Surrogate-model predictions

[estimated HSE06] AlN, Fe_Al-v_N associate: complex binding energy (Fe_Al (q = 0) + v_N (q = +1) → (Fe_Al-v_N) (q = +1), > 0 is attractive) = 0.53 eV
[surrogate HSE06] β-Ga2O3, P_Ga-Li_i associate: complex binding energy (P_Ga (q = +2) + Li_i (q = +1) → (P_Ga-Li_i) (q = +3), > 0 is attractive) = -0.56 eV
[ML-HSE06] alpha-Al2O3 [R-3c], Ca_Al-Zn_Al associate: complex binding energy (Ca_Al (q = +1) + Zn_Al (q = +1) → (Ca_Al-Zn_Al) (q = +2), > 0 is attractive) = 0.32 eV
[ML-HSE06] zinc-blende GaAs [F-43m], Mg on Ga's site next to Zr on Ga's site: complex binding energy (Mg_Ga (q = -1) + Zr_Ga (q = +1) → (Mg_Ga-Zr_Ga) (q = 0), > 0 is attractive) = 0.3 eV
[ML-predicted HSE06] Si, Au_Si-Co_i associate: complex binding energy (neutral defects, > 0 is attractive) = 1.45 eV
[ML-HSE06] monoclinic ZnGaInO4 [P2/m], v_Ga-Co_i associate, atomically ordered alloy: complex binding energy (v_Ga (q = -2) + Co_i (q = +2) → (v_Ga-Co_i) (q = 0), > 0 is attractive) = 4.27 eV
[surrogate HSE06] rutile TiO2 [P42/mnm], C on O's site next to interstitial Be: complex binding energy (C_O (q = -2) + Be_i (q = +2) → (C_O-Be_i) (q = 0), > 0 is attractive) = 0.77 eV
[surrogate HSE06] ceria (CeO2) [Fm-3m], interstitial Be next to interstitial F: complex binding energy (neutral defects, > 0 is attractive) = 2.62 eV
[ML-predicted HSE06] alpha-quartz SiO2, C_Si-Cd_Si associate: complex binding energy (C_Si (q = +1) + Cd_Si (q = 0) → (C_Si-Cd_Si) (q = +1), > 0 is attractive) = 1.55 eV
[estimated HSE06] rhombohedral AlLaO3 [R-3c], F_i-Na_i associate: complex binding energy (Fermi level at the conduction band minimum, > 0 is attractive) = 0.49 eV
[estimated HSE06] 2H-MoS2, Ga_Mo-Si_Mo associate: complex binding energy (Fermi level at the valence band maximum, > 0 is attractive) = 0.47 eV
[ML-estimated HSE06] monoclinic ZrHfO4 [Pc], F_O-Ge_Zr associate, atomically ordered alloy: complex binding energy (F_O (q = +1) + Ge_Zr (q = 0) → (F_O-Ge_Zr) (q = +1), > 0 is attractive) = 0.29 eV